# Properties predicted by machine learning for possibly hypothetical materials (not first-principles results)

| formula | symmetry | case | functional | remark | result |
|---|---|---|---|---|---|
| ordered GaGeTe0.5Se0.5 | R3m | Zr dopant on a Te site (Zr_Te), in the growth that favours it most | ML-r2SCAN with HSE06 band edges | further charges may be stable | formation energy with Fermi level in mid gap 3.12 eV |
| cubic V2HfO7 | Pa-3 | F dopant on an O site (F_O), in the growth that favours it most | ML-r2SCAN with HSE06 band edges | further charges may be stable | formation energy with Fermi level in mid gap -0.34 eV |
| minrecordite (CaZnC2O6) | - | Li dopant on a Zn site (Li_Zn), in the growth that favours it most | ML-r2SCAN with HSE06 band edges | further charges may be stable | formation energy with Fermi level in mid gap -0.57 eV |
| LiPrO2 | P21/c | Fe on Li's site, in the growth that favours it most | ML-r2SCAN with HSE06 band edges | further charges may be stable | formation energy with Fermi level in mid gap 0.74 eV |
| RuSe2 | Pnnm | F dopant on a Se site (F_Se), in the growth that favours it most | ML-r2SCAN with HSE06 band edges | further charges may be stable | formation energy with Fermi level in mid gap 1.83 eV |
| KS2O3 | Cc | Cl dopant on an O site (Cl_O), in the growth that favours it most | ML-r2SCAN with HSE06 band edges | further charges may be stable | formation energy with Fermi level in mid gap 1.58 eV |
| langasite-type NbAl3Ca3Si2O14 | - | Li dopant on a Ca site (Li_Ca), in the growth that favours it most | ML-r2SCAN with HSE06 band edges | further charges may be stable | formation energy with Fermi level in mid gap 1.18 eV |
| Li8Tm7ScTe2Se14 | P212121 | Fe on Tm's site, in the growth that favours it most | ML-r2SCAN with HSE06 band edges | further charges may be stable | formation energy with Fermi level in mid gap 0.87 eV |
| ordered CuIn0.5Ga0.5TeSe | C2 | Mg dopant on a Ga site (Mg_Ga), in the growth that favours it most | ML-r2SCAN+rVV10 with HSE06 band edges | further charges may be stable | formation energy with Fermi level in mid gap 0.34 eV |
| MgGaON | Pca21 | interstitial H | an ML model of the study of a defect (r2SCAN, against HSE06's band edges) | further charges may be stable | defect's formation energy in mid-gap, under the growth that favours it 1.05 eV |
| LuNbO4 | C2/c | interstitial Ag | an ML model of the study of a defect (r2SCAN, against HSE06's band edges) | further charges may be stable | defect's formation energy in mid-gap, under the growth that favours it 3.93 eV |
| AgNa3O2 | Ibam | interstitial F atom (F_i), in the growth that favours it most | ML-r2SCAN with HSE06 band edges | further charges may be stable | formation energy with Fermi level in mid gap 1.08 eV |
| MgZn7O8 | Cm | F on O's site, in the growth that favours it most | ML-r2SCAN with HSE06 band edges | further charges may be stable | formation energy with Fermi level in mid gap -0.38 eV |
| Ag2Al2Te3S | C2 | Gd on Ag's site, in the growth that favours it most | ML-r2SCAN+rVV10 with HSE06 band edges | further charges may be stable | formation energy with Fermi level in mid gap 2.57 eV |
| Mg2HgZnSe4 | I-42m | O on Se's site, in the growth that favours it most | ML-r2SCAN+rVV10 with HSE06 band edges | further charges may be stable | formation energy with Fermi level in mid gap 1.58 eV |
| LaY3O6 | Ia-3 | interstitial H | an ML model of the study of a defect (r2SCAN, against HSE06's band edges, with one trapped carrier's self-interaction removed) | further charges may be stable | defect's formation energy in mid-gap, under the growth that favours it 0.78 eV |